Output of a DFT surrogate (not calculations)

Na2MnTeO6 in No. 146; ML-r2SCAN+U and HSE06; static permittivity 8.8
fcc Zn, dilute S dopant; ML-DFT (r2SCAN); heat of solution from its element 0.71 eV
BaTiIrO6 in R3; ML-hybrid DFT (HSE06); estimated band gap 1.90 eV
ThSb3(100) in No. 221; ML-r2SCAN+rVV10; surface energy 0.70 J/m²
Sc12NbW2O17 in No. 205; ML-r2SCAN+U; bulk modulus 180 GPa
I-42d ZnCN2(100) on Fd-3m ZrW2(110), fit 3; ML-r2SCAN+rVV10 (remark: this method failed a lab check); work of separation 2.77 J/m²
ScSiO2N in No. 9; ML-r2SCAN+U and HSE06; static permittivity 12.0
HfVPd6 in No. 225; ML-DFT (r2SCAN); shear modulus 87 GPa
HfTiO4 in P-1, interstitial S; an ML model of the study of a defect (r2SCAN, against HSE06's band edges) (remark: further charges may be stable); defect's formation energy in mid-gap, under the growth that favours it 4.18 eV
Pu(SeO3)2 in No. 14; ML-r2SCAN+U; mean electron mass 21.6 electron masses
Cmcm MgTi2O5(110)/P6/mmm BaAg5(11-21) interface; ML-r2SCAN+rVV10 (remark: this method failed a lab check); work of separation 0.99 J/m²
NaZnF3 in Pnma, at 300 K; ML-r2SCAN+U; isotopically pure lattice thermal conductivity 2.35 W/(m K)